At the ML-r²SCAN level, Y₂IrO₆ [P2₁/c, #14] shows a largest phonon band gap of 31 cm⁻¹.